K2SrSnSb2F12 (Cmcm) | ML-r2SCAN+rVV10 | predicted bandgap energy: 4.44 eV
melt-quenched amorphous 60.6SiO2·33SrO·6.4La2O3 | ML-DFT (r2SCAN) (remark: a learned potential made the glass) | formation energy per atom: -3.18 eV atom⁻¹